1. monoclinic La2AgSbS5 (C2/c), Sb monovacancy: ML-r²SCAN+rVV10 with HSE06 band edges (remark: further charges may be stable) donor level (1+/0) above E_v 0.52 eV